Machine-learning estimates, not calculations

formula; functional; remark; work of separation [J/m²]
gold (001)/zirconium carbide (110); surrogate r2SCAN+rVV10; this method has passed no lab check, and failed one on pairs that react; 3.03
cubic barium oxide (100) on a cubic potassium zinc fluoride (100) substrate; surrogate r2SCAN+rVV10; -; 2.25
monoclinic Ir4Si5 (100) on a t-ZrO2 (101) substrate; surrogate r2SCAN+rVV10; this method failed a lab check: work of separation; 1.66
tetragonal MnIr (112) on a rhombohedral AgScO2 (01-12) substrate; surrogate r2SCAN+rVV10; this method failed a lab check: work of separation; 1.84
R-3c Zr3O(10-11) on Pm-3m SrMg(100); surrogate r2SCAN+rVV10; -; 2
CsCl-type TiRe (100) on a monoclinic Ni3Sn4 (001) substrate; surrogate r2SCAN+rVV10; -; 3.51
orthorhombic V3B4 (001) on a cubic calcium oxide (100) substrate; surrogate r2SCAN+rVV10; this method failed a lab check: work of separation; 0.84
hexagonal thulium (0001) on a pyrite-type palladium diantimonide (111) substrate; surrogate r2SCAN+rVV10; -; 3.33
hexagonal chromium antimonide (0001) on a monoclinic zirconium trisulfide (001) substrate; surrogate r2SCAN+rVV10; this method failed a lab check: work of separation; 1.42
Pm-3m ErMg(110) on Pm-3m Ni3Si(100); surrogate r2SCAN+rVV10; -; 3.94
palmierite-type barium orthovanadate (0001) on a trigonal CaMg2As2 (0001) substrate; surrogate r2SCAN+rVV10; -; 0.62
tetragonal dihafnium silicide (101) on a cubic barium zirconate (100) substrate; surrogate r2SCAN+rVV10; this method failed a lab check: work of separation; 1.98